Rough figures, taken from calculations and perturbed at random

Compound	Space group	System	Method	Remark	Result
β-Ga2O3	-	one Zn atom in place of a host Ga atom in the first coordination shell of one Fe atom in place of a host Ga atom	approximate HSE06	-	binding energy (attraction positive) for Fe_Ga(0) + Zn_Ga(-1) → Fe_Ga–Zn_Ga(-1) -0.09 eV
monoclinic ZrO2	P21/c	nitrogen substituting for oxygen next to nitrogen in place of one oxygen atom	approximate HSE06	-	ε(+1/-2) above the valence band maximum 2.74 eV
tetragonal GeO2	-	As on Ge's site next to N on O's site	approximate HSE06	As_Ge–N_O(+6) may not be converged; As_Ge–N_O(+4) has rearranged away from the named sites; As_Ge–N_O(+4) may not be converged; the host may rearrange around As_Ge–N_O(+6)	ε(+6/+4) − E_V -0.04 eV
monoclinic HfO2	-	S at a site normally held by O paired with a single F atom replacing O at nearest-neighbour distance	approximate HSE06	a level of F_O–S_O may be missing	+1/-1 thermodynamic level (from VBM) 5.13 eV
MgO	Fm-3m	nearest-neighbor pair of a Mg vacancy and substitutional N on the O sublattice	approximate HSE06	N_O–v_Mg can rearrange into a lower defect	binding energy (positive if they attract) (N_O(+1) + v_Mg(0) → N_O–v_Mg(+1)) 3.79 eV
zinc-blende GaAs	-	Cu_Ga-Li_i complex	approximate HSE06	-	ε(0/-1) − E_V -0.03 eV
YOF	R-3m	Si migration by the interstitial mechanism, rhombohedral, charge 0	approximate r2SCAN	In r2SCAN a form with the displaced host atom further from the guest, or the host further rearranged, lies up to 0.4 eV below the lowest compact form; In r2SCAN the search met a form with two or more host atoms on other elements' sites, 1.7 eV under the path's top	migration barrier (within the (0 0 1) plane) 1.4 eV
TiC	-	vacancy-mediated Si_Ti (V_Ti partner), rock-salt	approximate r2SCAN	The C atoms round a vacancy of Ti can bond to each other in many ways, of which a search meets only some	migration barrier (in all three dimensions) 5.76 eV
rutile SnO2	-	N-on-O substitution adjacent to a vacant O site	approximate HSE06	-	neutral binding energy 1.35 eV
HfZrO4	Pc	F at a site normally held by O in the first coordination shell of the La_Zr substitutional defect, an ordered alloy	approximate HSE06	-	binding energy of the neutral pair 5.16 eV
4H-SiC	-	O interstitial beside N on the C site	approximate HSE06	-	+1/-1 thermodynamic level (from VBM) 2.01 eV
β-Si3N4	-	one P atom in place of a host Si atom directly beside O substituting for N	approximate HSE06	the host may rearrange around O_N(-1)	reaction energy gain for O_N(-1) + P_Si(+1) → O_N–P_Si(0) 2.74 eV
2H-MoS2	P63/mmc	complex of Ti replacing a Mo atom and a Mo vacancy	approximate HSE06	-	association energy for Ti_Mo(0) + v_Mo(0) → Ti_Mo–v_Mo(0) 0.69 eV
silicon	-	In_Si-Fe_i complex	approximate HSE06	-	binding energy with the Fermi level at the conduction band's bottom 0.25 eV
2H-WSe2	P63/mmc	O_Se-Re_W pair	approximate HSE06	-	+1/0 thermodynamic level (from VBM) 0.75 eV
CaF2	Fm-3m	vanadium migration by the interstitial mechanism, fluorite-type, charge +2, unpaired electrons: 3	approximate r²SCAN	r2SCAN's barrier changed by -0.35 eV from the smaller supercell to the larger, so it may not be converged in the cell's size	3D migration barrier 2.52 eV
cubic Sc2O3	-	Si_Sc-Si_Sc pair	approximate HSE06	-	ε(+2/0) referenced to the valence band edge 4.92 eV
wurtzite GaN	-	C substituting for Ga next to Sc substituting for Ga	approximate HSE06	-	charge-conserving binding energy for C_Ga(+1) + Sc_Ga(0) + e⁻ → C_Ga–Sc_Ga(0) 0.98 eV
zinc-blende SiGe	-	vacant germanium site, an ordered alloy	approximate HSE06	v_Ge(-1) can rearrange into a lower defect; v_Ge(-2) can rearrange into a lower defect	(-1/-2) level measured from the valence band maximum 0.47 eV
tetragonal SrTiO3	-	Al_Ti substitution	approximate HSE06	sensitive to the host's soft mode; the perfect host can distort, which the reference lacks	E_C − ε(+1/-1) 2.94 eV
SiO2	-	Hf interstitial in the +4 charge state, α-quartz	approximate r2SCAN	r2SCAN's barrier changed by +0.37 eV from the smaller supercell to the larger, so it may not be converged in the cell's size	diffusion barrier (along [0 0 1]) 0.78 eV
wurtzite AlN	P63mc	nearest-neighbor pair of an extra, interstitial N atom and an Y_Al substitution	approximate HSE06	-	E(+3/+2) − E_VBM 0.1 eV
BN	F-43m	Zr_i with charge +2, zinc-blende	approximate HSE06	-	hopping barrier for long-range diffusion (in all three dimensions) 4.03 eV
theta-Al2O3	C2/m	N on O's site next to Si on Al's site	approximate HSE06	-	+1/0 charge-state transition energy above the VBM 1.91 eV
AlAs	F-43m	interstitially diffusing Ru carrying total charge 0, zinc-blende, unpaired electrons: 2	approximate r2SCAN	-	diffusion barrier (in all three dimensions) 1.52 eV
zinc-blende CdTe	-	Si_Cd bound to a nearest-neighbour Cd vacancy with charge 0	approximate r2SCAN	-	hopping barrier for long-range diffusion (in all three dimensions) 1.91 eV
HfSiO4	I41/amd	+1 state of Al in interstitial configuration, zircon-type	approximate r2SCAN	-	energy barrier for diffusion (excluding formation) (in all three dimensions) 1.99 eV
Nb	-	N_int, bcc	approximate r2SCAN	-	energy barrier for diffusion (excluding formation) (in all three dimensions) 1.44 eV